glassy Si–Al–O–N (27.7 at.% Si, 9.2 at.% Al, 50.4 at.% O and 12.6 at.% N) by an ML model of a learned potential => specific mass 2.5 g/cm^3
glassy Y–Si–O–N (21 at.% Y, 18.6 at.% Si, 44.1 at.% O and 16.3 at.% N) by an ML model of a learned potential => specific mass 4.2 g/cm^3
glassy Sc–Si–O (19 at.% Sc, 17.5 at.% Si and 63.5 at.% O) by an ML model of a learned potential => specific mass 3.0 g/cm^3
glassy GeSiAsTe (atomic ratio Ge:Si:As:Te = 8:7:5:80) by an ML model of a learned potential => specific mass 5.3 g/cm^3